Surrogate-model predictions

[estimated HSE06] m-hafnia, vacancy–N defect pair (v_{O}–N_{i}): pair binding energy (Fermi level in the middle of the gap, > 0 is attractive) = 2.39 eV